Estimates from a network trained on simulations for possibly hypothetical materials (not first-principles results):

Task: estimate the ML-r²SCAN + SOC result for Ba2HgTe5 (Pnma, No. 62).
Answer: conduction-band spin splitting Δ_c 0.0 meV